1. amorphous Zr71Al16Y13 oxide: ML-r2SCAN+rVV10 (remark: a learned potential made the glass) formation energy -3.63 eV per atom
2. a-Al–Hf–Si–O–N (27.7 at.% Al, 7.6 at.% Hf, 6.7 at.% Si, 33.6 at.% O and 24.4 at.% N): ML-r2SCAN+rVV10 (remark: a learned potential made the glass) formation energy -2.42 eV per atom
3. amorphous Y22Te68Se10: ML-r2SCAN+rVV10 (remark: a learned potential made the glass) formation energy -0.54 eV per atom
4. amorphous La58Al26Sr16 oxide: ML-r2SCAN+rVV10 (remark: a learned potential made the glass) formation energy -3.50 eV per atom
5. a-Zn19.2Sn10.2W6.8Al1.5O62.3: ML-r2SCAN+rVV10 (remark: a learned potential made the glass) formation energy -1.87 eV per atom
6. amorphous Bi52Nb48 oxide: ML-r2SCAN+rVV10 (remark: a learned potential made the glass) formation energy -2.22 eV per atom
7. a-Al18Hf14.3Si2.2La2.2O63.3: ML-r2SCAN+rVV10 (remark: a learned potential made the glass) formation energy -3.46 eV per atom
8. a-In32.2Sn5.5Zn1.6O60.8: ML-r2SCAN+rVV10 (remark: a learned potential made the glass) formation energy -1.77 eV per atom
9. a-Si20Hf13.3O66.7: ML-r2SCAN+rVV10 (remark: a learned potential made the glass) formation energy -3.22 eV per atom
10. amorphous C61B31H8 at 1.916 g/cm³: ML-r2SCAN+rVV10 (remark: a learned potential made the glass) formation energy 0.38 eV per atom
11. a-Mg–Si–Y–O–N (30.2 at.% Mg, 8.2 at.% Si, 7.3 at.% Y, 47.1 at.% O and 7 at.% N): ML-r2SCAN+rVV10 (remark: a learned potential made the glass) formation energy -2.84 eV per atom
12. a-SiS (atomic ratio Si:S = 8:92): ML-r2SCAN+rVV10 (remark: a learned potential made the glass) formation energy -0.10 eV per atom